Machine-learning estimates for materials that may not exist

We ran ML-DFT (r2SCAN) on Au<sub>3</sub>InPd<sub>3</sub>Sn<sub>2</sub> (P-62m, hexagonal) and found that its least unscreened plasma energy over polarisations is 4.92 eV.
When CrFe<sub>2</sub>Pd<sub>9</sub> (P4/mmm, tetragonal) is calculated with ML-DFT (r2SCAN), the resistivity times mean free path along worst axis is 16.2 ×10⁻¹⁶ Ω m².
We ran ML-r2SCAN and HSE06 on FeInNiO<sub>5</sub>Sc (Pna2<sub>1</sub>, orthorhombic) and found that its largest harvesting figure is 1.85 GPa.
We ran ML-r2SCAN+U and HSE06 on TiAs3O9 (Cc) and found that its largest shear d is 6.1 pC/N.